ML-r2SCAN+rVV10 predicts that CaNb<sub>2</sub>O<sub>6</sub>(100) [Pbcn] on an AgScSe<sub>2</sub>(10-10) [P-3m1] substrate (remark: this method failed a lab check) has a work of separation (WoS) of 0.65 J/m2. ML-r2SCAN+rVV10 gives K<sub>3</sub>Sb(0001) [P6<sub>3</sub>/mmc] on a Mg<sub>2</sub>Si(111) [Fm-3m] substrate (remark: this method failed a lab check) a work of separation (WoS) of 0.52 J/m2. ML-r2SCAN+rVV10 predicts that Sn(110) [I4<sub>1</sub>/amd] on a Pt<sub>2</sub>Si(101) [I4/mmm] substrate (remark: this method failed a lab check) has a work of separation (WoS) of 2.10 J/m2. ML-r2SCAN+rVV10 predicts that MgO(100) [Fm-3m] on a ScAuSn(110) [F-43m] substrate (remark: this method failed a lab check) has a work of separation (WoS) of 0.75 J/m2. ML-r2SCAN+rVV10 predicts that P63mc PbI2(0001) [4H polytype] on C2/c GdNbO4(010) (remark: this method failed a lab check) has a work of separation (WoS) of 0.26 J/m2. ML-r2SCAN+rVV10 gives Pnma PtSi(011) on P4/nmm PrOI(001) (remark: this method failed a lab check) a work of separation (WoS) of 0.23 J/m2. ML-r2SCAN+rVV10 predicts that K<sub>3</sub>OI(110) [Pm-3m] on a MgB<sub>4</sub>(001) [Pnma] substrate, coincidence cell 3 (remark: this method failed a lab check) has a work of separation (WoS) of 0.73 J/m2. ML-r2SCAN+rVV10 gives Ir(100) [Fm-3m] on an As<sub>2</sub>Se<sub>3</sub>(010) [P2<sub>1</sub>/c] substrate (remark: this method failed a lab check) a work of separation (WoS) of 2.57 J/m2. ML-r2SCAN+rVV10 gives Zr<sub>3</sub>AlN(021) [Cmcm] on an As<sub>2</sub>Se<sub>3</sub>(010) [P2<sub>1</sub>/c] substrate (remark: this method failed a lab check) a work of separation (WoS) of 2.90 J/m2. ML-r2SCAN+rVV10 gives Pbam PbZrO3(001) on P63/mmc Ti3AlC2(0001) (remark: this method failed a lab check) a work of separation (WoS) of 3.05 J/m2. ML-r2SCAN+rVV10 gives ScS(100) [Fm-3m] on a Ni<sub>2</sub>Si(001) [Pnma] substrate, coincidence cell 2 (remark: this method failed a lab check) a work of separation (WoS) of 2.06 J/m2. ML-r2SCAN+rVV10 predicts that Im-3m W(110) on R-3m YOF(0001) (remark: this method failed a lab check) has a work of separation (WoS) of 0.57 J/m2.